crystal; symmetry; method; result
LaCrWO6; Pna21; ML-r2SCAN+U; estimated minimum direct band gap 2.4 eV
USiTe; I4/mmm; ML-r2SCAN; min. plasma freq. 0.8 eV
Ti2VMg2; #15; ML-r2SCAN; bulk modulus divided by modulus of rigidity 2.0
Na12Li3Mn2At4I15; #36; ML-r2SCAN shifted to the HSE06 gap + spin-orbit coupling; theoretical maximum power conversion efficiency of a 0.5 μm thick solar cell from direct absorption 0 %